# Properties predicted by machine learning for materials that may not exist (not calculations)

When the 6H-SiC (000-1)–TaRh3 interface is calculated with ML-r²SCAN with HSE06 band edges (remark: this method failed a lab check), the barrier height Φ_Bn is 0.99 eV. When Mg6Al14Si21Ag9 [C2/m] is calculated with ML-r2SCAN, the Drude plasma energy ħΩ_p is 2.78 eV. When BaGa2O7B2 [R-3c] is calculated with ML-HSE06, the predicted energy band gap is 5.82 eV. When HfAlCu2O4 [P-3m1] is calculated with ML-r2SCAN, the B_0 is 169 GPa. We ran ML-r2SCAN on CdK2Rb4P2Te [R-3m] (temperature: 300) and found that its direction-averaged phonon thermal conductivity of the isotopically pure crystal at 300 K from the Boltzmann transport equation with r2SCAN is 0.61 W/(m K). We ran ML-r2SCAN on a neutral Ga vacancy in SrCu3Ga [Imma] (Ga-rich) and found that its E_f is 1.88 eV. We ran ML-r2SCAN on the TiSeO5(100) surface [C2/c] and found that its surface energy per unit area is 0.43 J/m^2. We ran ML-GW (G0W0 from r²SCAN) on ZnMg2S3 [Pm] and found that its predicted energy band gap is 4.87 eV. We ran ML-r²SCAN+rVV10 on MgTeO4 [P2/c] and found that its hole effective mass is 3.16 m_e. When LuOF [Pnma] is calculated with ML-r2SCAN (remark: without LO-TO splitting), the highest-frequency Γ mode without LO–TO splitting is 601 cm^-1. We ran ML-r2SCAN on the neutral lithium vacancy (V_Li) in LiGeSiN3 [Cc] (under lithium-rich conditions) and found that its E_f is 4.42 eV. When Fe64NiSi63 [Pm-3m] is calculated with ML-r2SCAN, the B_0 is 257 GPa. We ran ML-r²SCAN+U on W8Cu7PbO32 [C2] and found that its electron band mass is 9.8 m_e. We ran ML-r2SCAN on V3Zr2Ge2O10 [I-4] and found that its shear modulus μ is 56 GPa. We ran ML-r2SCAN on Si:H glass (90 at.% Si and 10 at.% H, density 2.099 g/cm³) (remark: a learned potential made the glass) and found that its static k value is 14.3. We ran ML-r²SCAN+rVV10 on the W2O11P2(013) surface [Pnma] (from the bulk band edges) and found that its ionization energy is 9.55 eV.